Estimates, from a fitted model

The ML-estimated melting temperature of K3Pr3Sn2Se8, for what it's worth, is 1221 kelvin.
Summary
Hf3P5
ML-estimated melting point: 1851 K
TlGe2I5 has an ML-estimated melting point of approximately 540 kelvins.
For Mg2Cr: ML-estimated melting point ≈ 1801 K